Learned estimates of DFT results (not first-principles results):

ML-r2SCAN meta-GGA predicts that Cr3CoHf4 (I4/mmm, tetragonal) (remark: probably metallic, and in good metals electrons carry most of the heat) has a minimum lattice thermal conductivity of 0.771 W m-1 K-1.
ML-r2SCAN meta-GGA predicts that Ag2MgSiSe4 (Pmn2_1, orthorhombic) has a magnitude of the hydrostatic piezoelectric coefficient dh of 0.66 pC/N.
ML-r2SCAN+rVV10 gives Y5MgTe8 (I-42d, tetragonal) a ρ0λ along the best axis of 48.8 ×10⁻¹⁶ Ω m².
ML-r2SCAN meta-GGA predicts that ordered Sr0.5Ca0.5O (Pnma, orthorhombic) has a binding energy of the electron polaron of 161 meV.
ML-r2SCAN meta-GGA predicts that Sc6InSb3As2 (C2/m, monoclinic) has a ρλ along the worst axis of 50 ×10⁻¹⁶ Ω m².
ML-r2SCAN meta-GGA gives Y4RuCu3 (P4/mmm) a mass density of 6.54 g/cm^3.
ML-r2SCAN meta-GGA gives Ir19Al17Cu25 (Cm, monoclinic) a cohesive energy (E_coh) of 5.24 eV atom⁻¹.
ML-r2SCAN meta-GGA gives La2Sc3CoSi3Ge6 (P-62m, hexagonal) a reflectivity at 650 nm of 53.3 %.